Output of a DFT surrogate for real and hypothetical materials (not simulated directly):

Calculations on La3Mg3Zn2 in Cmcm, no. 63 with ML-r2SCAN meta-GGA yield a resistivity times mean free path along best axis of 20.5 ×10⁻¹⁶ Ω m².